Rough figures, taken from calculations and perturbed at random

HfO2 (Pca2_1), Ti_Hf–C_O pair by approximate hybrid DFT (HSE06) (remark: the host may rearrange around C_O–Ti_Hf(+6); C_O–Ti_Hf(+6) may not be converged; the host may rearrange around C_O(+6); C_O(+6) may not be converged) → binding energy (positive if they attract) (C_O(+6) + Ti_Hf(0) → C_O–Ti_Hf(+6)) 1.2 eV